Output of a DFT surrogate for known or invented materials

ZnBeTe2 (space group P-4m2); ML-HSEsol (remark: without LO-TO splitting); highest optical phonon frequency at Γ 477 cm-1
C16H14N2OS2 (space group C2, #5); ML-r2SCAN+rVV10; enthalpy of formation -0.03 eV atom⁻¹